Approximate values: calculated results with some random noise added.

Using approximate r²SCAN, we find that the unrelaxed work of adhesion for a-ZrO₂ covered by largely disordered AlBe, with 2 O/nm² at the interface (remark: a learned potential made the glass) is 3.2 J/m2.
Within approximate r2SCAN+rVV10 with HSE06 band edges, the conduction band offset of C with respect to Gd₂Ti₂O₇ for cubic C (100) on top of pyrochlore Gd₂Ti₂O₇ (100) (remark: 4f levels left out) comes to about 1.6 eV.
Within the approximate r2SCAN+rVV10 with HSE06 band edges approximation, the Schottky barrier to the conduction band for a Sb (0001)/Y₂Si₂O₇ (111) stack takes the value 3.36 eV.
The barrier to migration along the (0 0 1) plane for diffusion of interstitial cobalt in rhombohedral FOY (1+ charge state, unpaired electrons: 2) (remark: In r2SCAN the search met a form with two or more host atoms on other elements' sites, 1.6 eV under the path's top), according to approximate r²SCAN, is 2.26 eV.
Going by approximate r2SCAN (Ansatz, on VASP's structure, k points: 4), the segregation energy ΔE_seg vs. bulk for a substitutional selenium impurity at the a-Ti₀.₃₃(Si,Ge)0.67-on-Si₀.₅Ge₀.₅ contact (sample 4, atomic plane 3, Si site 2, first shell of 1 Ge and 3 Si) should be about -0.85 eV.
When Nb on Sn's site next to a vacancy of Sn in rutile SnO2 (P42/mnm) (remark: the host may rearrange around Nb_Sn–v_Sn(0); Nb_Sn–v_Sn can rearrange into a lower defect) is treated with approximate HSE, the charge-state transition level (0/2-) referenced to the VBM is 1.4 eV.
The approximate r²SCAN result for the interfacial segregation energy (Si bulk reference) of Ga substituting for Ge or Si at the Si/Si₀.₇₅Ge₀.₂₅(001) interface (1.66×10¹⁴ per cm²) (remark: the alloy is an ordered stand-in) is -0.14 eV.
The valence band offset of MgSb₂O₆ with respect to ThOS for trirutile MgSb₂O₆ (100) on top of tetragonal ThOS (001), according to approximate r2SCAN+rVV10 with HSE06 band edges, is -2.20 eV.
Q: What is the approximate r2SCAN+rVV10 work of separation (WoS) for cubic BeS (100) deposited on tetragonal Zn₃P₂ (001)? A: 1.4 J/m2.
Here the pair binding energy (positive = bound) for C_{Al}[-] + Hᵢ[+] → (C_{Al}–Hᵢ)[0] for a substitutional carbon impurity at the aluminum site adjacent to hydrogen at an interstitial site in alpha-Al₂O₃ (R-3c, rhombohedral) is given by approximate r²SCAN as 4.24 eV.
Method: approximate r2SCAN+rVV10; property: work of separation (WoS); structure: C2/c BiVO4(110) on P-3m1 SnS2(0001); value: 0.5 J/m2.
What does approximate HSE give for the charge-state transition level (-/2-) referenced to the VBM of a substitutional zirconium impurity at the yttrium site adjacent to a substitutional zirconium impurity at the yttrium site in cubic O₃Y₂? about 5.96 eV.
Modelling substitutional Zn on the Ga or In site at the In₀.₅Ga₀.₅As/InP(001) heterointerface (1.43×10¹⁴ per cm²) with approximate HSE, one finds that the energy change on moving the impurity from the interior of InP to the interior of In₀.₅Ga₀.₅As is -0.3 eV.
The approximate r2SCAN (VASP, relaxed, spin orbit: False) value of the segregation energy ΔE_seg vs. bulk for the Sb-for-Si substitution in layer 2 of a-Ti₀.₅₀Si₀.₅₀/Si interface sample 9 (site 4, NN: 2 Ti + 4 Si) is about -0.98 eV.
For the metastable charge-state transition level (0/-) referenced to the VBM of a substitutional hafnium impurity at the lanthanum site in hexagonal La₂O₃ (remark: a level of Hf_La(0) may be missing), approximate HSE yields 5.3 eV.
Q: What is the approximate HSE pair binding energy (positive = bound) for neutral defects for W on Hf's site next to interstitial H in monoclinic HfO2 (P21/c)? A: about 2.3 eV.
Our approximate HSE06 with spin–orbit coupling estimate of the valence band offset of Al₀.₀₆₂₅Ga₀.₉₃₇₅N with respect to AlN for Al0.0625Ga0.9375N/AlN on AlN(0001) (remark: this method failed a lab check: barrier for holes) is 0.88 eV.
What does approximate r²SCAN give for the grain-boundary segregation free energy ΔG_seg of Ge-doped Pd at 650 K? about -0.93 eV.
